Estimates, from a fitted model

Columns: ML-estimated hardness [GPa]; ML-estimated Debye temperature [K]
cubic Nb4Pt2N [Fd-3m, #227]: 9.7, 330
LaAl0.71Si1.29: 5.1, 385
Cr6Ge6Li: 6.2, 451
Si2Hg: 3.61, 260
S7TaTb3: 3.98, 293
CsAs(LiO2)2: 2.70, 323
NdCoGa: 5.3, 260
Cs12In3SbAs6: 1.19, 119
FeGeNiCr: 4.44, 322
NdIr1.4Pt0.6: 6.8, 233
tetragonal EuHfC [P42/mmc, #131]: 4.97, 258
V5SnC2: 6.5, 458
AsPdO [P213]: 7.2, 303
CeTbDyHoErAl5 [Pnma]: 3.36, 269
orthorhombic GdVFe4 [Pbam, #55]: 6.8, 360
Li2CdBr4: 0.473, 175
Lu2Hf2O7 (lutetium hafnate): 13.7, 444
Ti0.85Zr0.15C: 28.7, 866
Sr3Pr2Bi6O15: 3.93, 270
weberite-type Sm3TaO7 [Cmcm, #63]: 8.5, 421
Ni0.7Mn0.3Cu0.01As0.98SeTe0.01: 5.4, 294
YC (yttrium monocarbide): 8.4, 460
Ga2CuO4: 10.2, 517
cubic HfNbTiVMn [Im-3m, #229]: 5.1, 297
K5B3F14: 1.00, 252
Na1.91Al0.98Ga0.014Si0.09: 1.55, 276
Al3CdH11: 2.62, 366
orthorhombic EuSbCuSe3 [Pnma, #62]: 1.49, 197
Ni2N (dinickel nitride): 5.2, 411
NdTa2: 3.16, 163
HfNbAsVZr: 7.0, 316
TiRh2Si2: 10.9, 439